Surrogate-model predictions

Fd-3m LiGa(111) on P42/mnm RuO2(100) by ML-r²SCAN+rVV10 -> work of separation per unit area 2.6 J/m2
ZrIr3(100) on top of InAs(100) by ML-r²SCAN+rVV10 (remark: this method failed a lab check: work of separation) -> work of separation per unit area 3.28 J/m2
SiTe2(0001) on top of TiIr3(100) by ML-r²SCAN+rVV10 -> work of separation per unit area 3.06 J/m2
RuAl(110) coating on SiO2(111) (α-cristobalite type) by ML-r²SCAN+rVV10 (remark: this method failed a lab check: a work of adhesion's change between two substrates) -> interface separation energy 0.98 J/m2
P-62m TaN(11-20) on Pm-3m TaIr3(110) by ML-r²SCAN+rVV10 -> work of separation per unit area 3.36 J/m2
HfTe2(0001) on top of TaAs(103) by ML-r²SCAN+rVV10 -> work of separation per unit area 0.39 J/m2
ZrNi3(10-11) on top of ZrSiSe(001) by ML-r²SCAN+rVV10 -> work of separation per unit area 1.91 J/m2
Pnma PtSi(101) on Cmcm TaB(111) by ML-r²SCAN+rVV10 -> work of separation per unit area 3.58 J/m2